Values estimated by a neural network for materials that may not exist:

hexagonal KSc2Sn2C3O6F3 (space group P63/mmc) was studied in ML-r2SCAN and r2SCAN+rVV10, where its electronic part of the relative permittivity (ε_el) equals 3.35. Within ML-HSE06, orthorhombic germanium(II) sulfide (space group Cmc21) is found to have a predicted E_g of 1.43 eV. Within ML-r²SCAN, tetragonal Mg5Rh3 (space group I4/mcm) (remark: without LO-TO splitting) is found to have a top zone-centre optical mode of 335 cm-1. Within ML-r2SCAN+rVV10 with HSE06 band edges, an Ag(100)/GaP(100) Schottky contact (remark: this method failed a lab check) is found to have a φ_Bn of 1.47 eV. Si3Ge(210) [diamond structure (310)]/Sr4P2O(101) was studied in ML-r2SCAN+rVV10 with HSE06 band edges, where its VBM of Si3Ge relative to Sr4P2O equals 0.80 eV. monoclinic Mg4W2O9 (space group C2/c) was studied in ML-r2SCAN+U+rVV10, where its m_h* equals 7.3 m_0. Within ML-r²SCAN, tetragonal Sr2Cu4SnCo3 (space group P-4m2) is found to have a predicted E_g of 0.00 eV. orthorhombic RbMgNbO4 (space group Pna21) (absolute temperature 300 K) was studied in ML-r²SCAN, where its lattice thermal conductivity κ_pure of isotopically pure material equals 0.92 W/m·K.